Learned estimates of DFT results for materials that may not exist

orthorhombic Sc₂TaVGe₂ (Immm, No. 71) | ML-r2SCAN | ε_2^inter(0.75 eV) 30.3
cubic ZrNb₄Ga (F4̄3m, No. 216) | ML-r2SCAN | Pugh ratio (K/G) 3.99
trigonal NiIn₂Te₄ (P3̄m1, No. 164), temperature: 300 K | ML-r2SCAN+rVV10 | lattice thermal conductivity κ_l in the c direction 0.92 W/mK
orthorhombic ordered Sr₀.₃₇₅Ca₀.₆₂₅ (Cmmm, No. 65) | ML-r2SCAN | σ_abs/V for a small spherical nanoparticle in water at λ = 700–1350 nm 6.19 μm²/μm³
monoclinic Ag₁₅Ru₈Pt₈Rh₅ (C2, No. 5) | ML-r2SCAN | mass per unit volume 13.4 g/cm3
Ca4Al2Ag2SnRh (Fmm2) | ML-r2SCAN | ε_2^inter(1.5 eV) 20.4
orthorhombic ordered Li₀.₅Na₁.₅O (Ibam, No. 72) | ML-r2SCAN | binding energy of the electron polaron 139 meV
orthorhombic LiGdTi₂O₆ (Pmc2₁, No. 26), temperature: 300 K | ML-r2SCAN | percent 4-phonon contribution to τ⁻¹ of heat-carrying phonons 6.0